Neural-network predictions (not calculations)

ML-r2SCAN+U gives SrNiP2O7 in P-1 (300 K) an isotopically pure lattice thermal conductivity of 2.31 W/(m K). ML-r2SCAN+rVV10 predicts that Y2Si3Bi4S15 in P1 has a mean lattice thermal conductivity with one isotope of each element at 300 K by the Boltzmann equation in r2SCAN of 0.66 W/(m K). ML-r2SCAN+U predicts that cobalt(III) phosphate in Pnma (300 K) has an isotopically pure lattice thermal conductivity of 6.8 W/(m K). ML-r2SCAN+U+rVV10 gives mercury dibromide in R-3m (300 K) an isotopically pure lattice thermal conductivity of 0.68 W/(m K). ML-r2SCAN+rVV10 predicts that Ca4Bi2IBr in Fd-3m (temperature: 300) has a mean lattice thermal conductivity with one isotope of each element at 300 K by the Boltzmann equation in r2SCAN of 0.80 W/(m K). ML-r2SCAN gives In2Ge2O7 in C2/m (at 300 K) an isotopically pure lattice thermal conductivity of 6.2 W/(m K). ML-r2SCAN+rVV10 gives MgCd3Br6Cl2 in Ibam (at 300 K) an isotopically pure lattice thermal conductivity of 0.95 W/(m K). ML-r2SCAN+rVV10 gives Na3KTe2 in P-4m2 (at 300 K) an isotopically pure lattice thermal conductivity of 1.91 W/(m K). ML-r2SCAN gives Sr3CdGeB2N6 in P2_1/c (300 K) an isotopically pure lattice thermal conductivity of 1.91 W/(m K). ML-r2SCAN gives YFeO3 in Pnma (at 300 K) an isotopically pure lattice thermal conductivity of 5.8 W/(m K). ML-r2SCAN gives RuOsSi3 in Pbcn (300 K) an isotopically pure lattice thermal conductivity of 4.7 W/(m K). ML-r2SCAN+rVV10 gives Mg5Zn3Cd2Hg10Se8S12 in C2 a mean lattice thermal conductivity with one isotope of each element at 300 K by the Boltzmann equation in r2SCAN of 0.57 W/(m K). ML-r2SCAN gives NaCd2InTe4 in I-42m a mean lattice thermal conductivity with one isotope of each element at 300 K by the Boltzmann equation in r2SCAN of 1.55 W/(m K). ML-r2SCAN gives Li6MgO4 in P4_2/nmc (300 K) an isotopically pure lattice thermal conductivity of 7.4 W/(m K). ML-r2SCAN gives Ag2CdSiSeS3 in Cm a mean lattice thermal conductivity with one isotope of each element at 300 K by the Boltzmann equation in r2SCAN of 0.62 W/(m K). ML-r2SCAN+U predicts that VW3(PO4)6 in P1 (300 K) has an isotopically pure lattice thermal conductivity of 1.71 W/(m K).